Estimates for ideal, clean interfaces

[estimated r²SCAN+rVV10] F-43m ZnS(111)A on P63/mmc BN(0001): work of separation = 0.28 J/m²
[estimated r²SCAN+rVV10] film of HfN(100) [Fm-3m] on CuAu(001) [P4/mmm]: work of separation = 2.64 J/m²
[estimated r²SCAN+rVV10] film of CoSi2(111) [Fm-3m] on Rb2Se(111) [Fm-3m] (remark: this method failed a lab check: work of separation): work of separation = 0.51 J/m²
[estimated r²SCAN+rVV10] film of Nb(110) [Im-3m] on NdGa2(0001) [P6/mmm]: work of separation = 3.26 J/m²
[estimated r²SCAN+rVV10] film of TaN(10-10) [P-62m] on Ag(100) [Fm-3m]: work of separation = 2.61 J/m²
[estimated r²SCAN+rVV10] film of TiAlN2(001) [P4/mmm] [rock salt (100)] on ScNbO4(110) [P2/c] (remark: this method failed a lab check: work of separation): work of separation = 1.86 J/m²
[estimated r²SCAN+rVV10] film of TiSi2(111) [Fddd] on Nb3Si2(100) [P4/mbm]: work of separation = 3.56 J/m²
[estimated r²SCAN+rVV10] film of Ru(0001) [P63/mmc] on AgI(100) [F-43m] (remark: this method failed a lab check: work of separation): work of separation = 1.62 J/m²
[estimated r²SCAN+rVV10] Fm-3m SrS(100) on Pa-3 RuSe2(100): work of separation = 0.67 J/m²
[estimated r²SCAN+rVV10] Ce(111) coating on NbN(001) (rock salt structure) (remark: this method has passed no lab check, and failed one on pairs that react): work of separation = 2.56 J/m²
[estimated r²SCAN+rVV10] Fm-3m KBr(110) on P42/nmc ZrO2(101): work of separation = 0.51 J/m²
[estimated r²SCAN+rVV10] film of SnF3(110) [Fm-3m] on ZrS3(001) [P21/m]: work of separation = 0.12 J/m²
[estimated r²SCAN+rVV10] P42/mnm SnO2(100) on R-3c IrF3(10-11): work of separation = 0.81 J/m²
[estimated r²SCAN+rVV10] film of BaAg2(011) [Imma] on Ir(100) [Fm-3m]: work of separation = 2.73 J/m²
[estimated r²SCAN+rVV10] film of SnO2(100) [P42/mnm] on CdAs2(100) [I4122]: work of separation = 0.81 J/m²
[estimated r²SCAN+rVV10] Pd(001) on Ni2Si(210) (Co2Si structure) (remark: this method has passed no lab check, and failed one on pairs that react): work of separation = 4.15 J/m²
[estimated r²SCAN+rVV10] La(111) coating on TiSi2(001) (C49 structure) (remark: this method has passed no lab check, and failed one on pairs that react): work of separation = 2.61 J/m²
[estimated r²SCAN+rVV10] film of Li(110) [Im-3m] on CuAlO2(01-12) [R-3m] (remark: this method failed a lab check: work of separation): work of separation = 1.03 J/m²
[estimated r²SCAN+rVV10] film of MoO3(100) [Pnma] on Dy2O2Te(102) [I4/mmm]: work of separation = 0.9 J/m²
[estimated r²SCAN+rVV10] film of TiAl3(101) [I4/mmm] on Ti3O(10-11) [P-31c]: work of separation = 3.65 J/m²
[estimated r²SCAN+rVV10] film of ScSe(100) [Fm-3m] on SrWO4(001) [I41/a] (remark: this method failed a lab check: work of separation): work of separation = 1.11 J/m²
[estimated r²SCAN+rVV10] Ce(001) coating on Ti-terminated TiB2(0001) (aluminium diboride structure) (remark: this method has passed no lab check, and failed one on pairs that react): work of separation = 3.04 J/m²
[estimated r²SCAN+rVV10] Fm-3m ThSe(100) on I41/a SrWO4(001) (remark: this method failed a lab check: work of separation): work of separation = 0.85 J/m²
[estimated r²SCAN+rVV10] film of Y2BiO2(001) [I4/mmm] on KBiS2(11-20) [R-3m] (remark: this method failed a lab check: work of separation): work of separation = 1.57 J/m²
[estimated r²SCAN+rVV10] film of Na2S(110) [Fm-3m] on GaP(110) [F-43m]: work of separation = 0.6 J/m²
[estimated r²SCAN+rVV10] film of Li(111) [Im-3m] on ThCl4(100) [I41/amd] (remark: this method failed a lab check: work of separation): work of separation = 0.64 J/m²
[estimated r²SCAN+rVV10] film of CaGa4O7(100) [C2/c] on WS2(0001) [P63/mmc]: work of separation = 0.46 J/m²
[estimated r²SCAN+rVV10] film of Ir3Si(101) [I4/mcm] on Cu3Au(111) [Pm-3m]: work of separation = 3.84 J/m²
[estimated r²SCAN+rVV10] film of LaPb3(100) [Pm-3m] on TiN(100) [Fm-3m]: work of separation = 1.15 J/m²
[estimated r²SCAN+rVV10] film of TaNi3(001) [Pmmn] on HfSi(210) [Pnma]: work of separation = 3.72 J/m²
[estimated r²SCAN+rVV10] film of In(101) [I4/mmm] on TaO2(101) [P42/mnm]: work of separation = 1.07 J/m²
[estimated r²SCAN+rVV10] film of RuO2(101) [P42/mnm] on SiSe2(110) [Ibam] (remark: this method failed a lab check: work of separation): work of separation = 0.26 J/m²